Read every value below as a machine-learned estimate of what the stated method would give, not as a calculation or measurement. Some random noise has been added.

For reference, the ML-predicted HSE06 neutral complex binding energy for one Al atom in an interstitial position with O substituting for Si as its nearest neighbour in SiGe is about 3.91 eV.
What does ML-predicted HSE06 give for the pairing energy (isolated neutral defects minus neutral pair, positive if bound) of S on a host lattice site with interstitial S as its nearest neighbour in germanium? about 1.59 eV.
For a complex of the O interstitial and a single Nb interstitial at nearest-neighbour separation in SiGe, ordered as zinc blende (the real alloy is random) (remark: all defects neutral), the binding energy expected from ML-predicted HSE06 is 0.8 eV.
Turning to the complex formed when the Li interstitial joins the vacancy-dopant cluster SbV in germanium (remark: all defects neutral), the ML-predicted HSE06 stepwise interstitial binding energy amounts to about 1.73 eV.
If ML-predicted HSE06 is used for the defect in silicon made by adding the C_i defect to a vacant site bordered by one Bi in substitutional positions, the resulting capture energy (drop in energy on adding one neutral interstitial to the neutral cluster) is about 4.35 eV.
The ML-predicted HSE06 data give the total cluster binding energy for a vacancy with one Ge and three S on neighbouring lattice sites in Si (remark: all defects neutral) as 8.67 eV.
In ML-predicted HSE06, the cluster binding energy (isolated neutral vacancy and dopants minus the neutral cluster) associated with a vacancy with two Bi and two B on neighbouring lattice sites in germanium is 3.86 eV.
Next is a substitutional Sn atom and Sn substituting for Si in adjacent positions in the Si (Fd-3m) lattice, where ML-predicted HSE06 puts the defect-pair binding energy (all species neutral, positive for attraction) at 0.13 eV.
For a cluster of four In substituted next to a vacancy in Si (Fd-3m) with one Ag atom in an interstitial position attached (remark: all defects neutral), the ML-predicted HSE06 interstitial trapping energy is about 1.9 eV.
If you need the binding energy (separated minus paired, all defects neutral) for the Pd-on-Si substitution with Ba occupying one Si site as its nearest neighbour in silicon, ML-predicted HSE06 gives about 2.2 eV.
For the Zr interstitial with one F atom in place of a host Ge atom as its nearest neighbour in SiGe, ordered as zinc blende (the real alloy is random), the complex binding energy (sum of the two neutral formation energies minus that of the neutral pair) expected from ML-predicted HSE06 is 3.10 eV.
The ML-predicted HSE06 functional places the interstitial trapping energy for an interstitial vanadium atom bound to a cluster of one Al substituted next to a vacancy in Ge (remark: all defects neutral) at 2.58 eV.
Evaluating the defect-defect binding energy for the nearest-neighbour configuration of Be at a site normally held by Si and the Ru_Ge substitutional defect in SiGe, ordered as zinc blende (the real alloy is random) (remark: all defects neutral) with ML-predicted HSE06 gives 0.2 eV.
Entry for a vacancy with two Ga on neighbouring lattice sites in silicon with interstitial Nb attached: ML-predicted HSE06 interstitial detachment energy (cost of moving the added interstitial far from the cluster, all species neutral) = 2.0 eV.
The ML-predicted HSE06 data give the total association energy (energy released when the vacancy and all dopants come together, all species neutral) for the dopant-decorated vacancy As2NV in Si (Fd-3m) as 5.69 eV.
Modelling Zr at an interstitial site in the first coordination shell of one W atom in place of a host Ge atom in SiGe, ordered as zinc blende (the real alloy is random) (remark: all defects neutral) with ML-predicted HSE06, one finds that the pair binding energy is 2.51 eV.
The ML-predicted HSE06 result for the interstitial detachment energy (cost of moving the added interstitial far from the cluster, all species neutral) of Mn at an interstitial site added to a vacancy decorated with one Se on adjacent substitutional sites in germanium is 3.3 eV.
